Predictions of a model fitted to DFT.

ML-r²SCAN+rVV10 with HSE06 band edges predicts that RbHoS2(0001) on a CaF2(111) substrate (remark: 4f levels left out) has a valence band offset (RbHoS2 relative to CaF2) of 7.04 eV.
ML-r²SCAN+rVV10 with HSE06 band edges gives Ge2As2Te5(0001) on a LaVO4(001) substrate a valence band offset (Ge2As2Te5 relative to LaVO4) of 3.59 eV.
ML-r²SCAN+rVV10 with HSE06 band edges predicts that F-43m TbNiSb(110) on R-3m Bi2GeTe4(0001) (remark: 4f levels left out) has a valence band offset (TbNiSb relative to Bi2GeTe4) of 0.57 eV.
ML-r²SCAN+rVV10 with HSE06 band edges predicts that P63mc CdS(11-20) on Pnma As2O5(100) has a valence band offset (CdS relative to As2O5) of 3.11 eV.
ML-r²SCAN+rVV10 with HSE06 band edges predicts that Sb2S3(100) on a monoclinic Ga2O3(100) substrate has a valence band offset (Sb2S3 relative to Ga2O3) of 2.04 eV.
ML-r²SCAN+rVV10 with HSE06 band edges gives KLuS2(10-14) on a Cu2SnS3(010) substrate a valence band offset (KLuS2 relative to Cu2SnS3) of -1.00 eV.
ML-r²SCAN+rVV10 with HSE06 band edges gives CaO(100) on an YNiBi(110) substrate a valence band offset (CaO relative to YNiBi) of -3.68 eV.
ML-r²SCAN+rVV10 with HSE06 band edges predicts that rhombohedral MoS2(0001) on a Sc2O2S(0001) substrate has a valence band offset (MoS2 relative to Sc2O2S) of 0.22 eV.
ML-r²SCAN+rVV10 with HSE06 band edges gives PbBrF(001) on a rhombohedral SnSe(11-20) substrate a valence band offset (PbBrF relative to SnSe) of -3.12 eV.
ML-r²SCAN+rVV10 with HSE06 band edges gives HfO2(011) [Pbca] on a Cu2ZnSnS4(001) substrate, fit 3 a valence band offset (HfO2 relative to Cu2ZnSnS4) of -2.85 eV.
ML-r²SCAN+rVV10 with HSE06 band edges gives trigonal SiO2(10-10) on a SrBiO3(010) substrate a valence band offset (SiO2 relative to SrBiO3) of -3.13 eV.
ML-r²SCAN+rVV10 with HSE06 band edges gives Na3As(0001) on a hexagonal CdS(0001)A substrate a valence band offset (Na3As relative to CdS) of 1.43 eV.